Estimates, from a fitted model

Columns: ML-estimated thermal conductivity [W/(cm K)]; ML-estimated volume per atom [Å³]; ML-estimated ΔH_f [eV/atom]; ML-estimated temperature of fusion [K]; ML-estimated polycrystalline Young's modulus [GPa]
dysprosium bismuth sulfide Dy3Bi2S7: 0.009, 22.9, -1.51, 1586, 81
Na-Ca-Bi compound NaCa2Bi2: 0.030, 31.7, -0.82, 1241, 41.6
La-Y-Cu compound La0.7Y0.3Cu2: 0.21, 19.74, -0.21, 1088, 53
cadmium nickel oxide Cd3Ni5O8: 0.078, 10.48, -1.26, 1765, 164
Ba2ZnP2: 0.013, 28.9, -1.05, 1516, 58
K2LiSeBr7: 0.0045, 30.8, -1.15, 658, 17.6
Mg3Al2Ge3Te12: 0.010, 31.0, -0.54, 977, 36.6
cesium strontium iodide CsSr2I5: 0.0053, 47.2, -1.91, 897, 16.0
tetragonal strontium tin sulfide Sr3Sn2S7 (P4_2/mnm, #136): 0.011, 25.6, -1.50, 1329, 53
sodium gallium phosphide Na3Ga3P4: 0.038, 21.1, -0.55, 1155, 60
NaEuSTe: 0.016, 28.1, -1.65, 1300, 39.7
Zn0.9Mg0.1Te: 0.049, 28.5, -0.64, 1403, 57
Mg0.2La0.001F2.8: 0.020, 14.85, -0.84, 173, 15.0
Mg3B2Ti3O12: 0.039, 10.02, -3.10, 1684, 205
NdSbSe2O: 0.015, 23.0, -1.73, 1328, 71
RuO1.425S0.475: 0.12, 11.11, -1.14, 1608, 296
Y2SeO2: 0.08, 17.14, -3.57, 2341, 161
zinc magnesium selenide Zn0.8Mg0.2Se: 0.044, 23.4, -0.99, 1620, 67
strontium thulium ruthenium oxide Sr4TmRu3O10: 0.020, 13.24, -2.43, 1796, 135
Ge2Sc2O7: 0.072, 12.13, -2.87, 1873, 185
SrFBaBiS3: 0.0078, 25.3, -2.03, 1401, 61
barium cerium fluoride Ba0.999Ce0.001F2.001: 0.067, 19.92, -4.20, 1640, 65
TlPS2 (R-3m): 0.011, 24.9, -0.32, 702, 24.5
K-Cd-Bi compound KCdBi: 0.013, 34.8, -0.36, 796, 31.1
cubic silver barium fluoride Ag0.05Ba0.95F2 (Fm-3m, #225): 0.029, 19.75, -4.01, 1477, 63
EuBiPbS3F: 0.0073, 23.8, -1.48, 1248, 60
Sr0.58Cr1.42AgS4: 0.010, 19.57, -0.90, 1286, 70
palladium tungsten antimonide PdWSb: 0.09, 17.94, -0.10, 1514, 145
orthorhombic barium osmium oxide Ba3Os2O7 (Ccce, #68): 0.020, 14.89, -2.20, 1747, 131
rubidium niobium sulfide Rb3NbS4: 0.010, 32.2, -1.40, 1149, 19.5
cubic molybdenum nickel antimonide MoNiSb (F-43m, #216): 0.13, 16.90, -0.12, 1542, 171
Ag4CdSi2S7: 0.0032, 21.5, -0.54, 1128, 44.6